compound  space group  functional  estimated energy band gap [eV]
Na5GaF8  Cm, #8  ML-HSE06  7.78
FeP2  Pnnm  ML-evGW0  0.86
Sc4SnSe3  I4/mmm, #139  ML-HSE06  0.00
K2CaH4  I4/mmm  ML-HSE06  4.61
LiPb5Se4O15  C2/m, #12  ML-HSE06  1.10
C4H3AgN2O  P21/c  ML-HSE06  3.31
potassium hexafluorohafnate (K2HfF6)  P-3m1, #164  ML-HSE06  9.50
Bi2Mg2Te5  P-3m1, #164  ML-DD-r2SCANH with spin-orbit coupling  0.78
Rb3TeF  Pm-3m, #221  ML-HSE06  3.14
BaHg4S5  P-4m2, #115  ML-HSE06  0.90
Zn4OTe2S  I-4, #82  ML-HSE06+D3  1.54
gold(I) fluoride (AuF)  R-3m, #166  ML-HSE06  0.03
KP5  Pmc21, #26  ML-HSE06  2.07
NiSc2O4  P4122, #91  ML-HSE06  5.00
cesium tetrafluorobromate (CsBrF4)  P4/mmm, #123  ML-HSE06  4.81
KBiO2  C2/c  ML-GW (G0W0@r2SCAN)  3.46